Learned estimates of DFT results.

We ran ML-HSE06, on the structure from r2SCAN on C4H12N2O8P2Zn2 (#2) and found that its HSE06 electronic dielectric constant is 2.52.
When amorphous Ge24Te41Se35 is calculated with ML-r2SCAN+rVV10 (remark: a learned potential made the glass), the formation energy E_f is -0.05 eV per atom.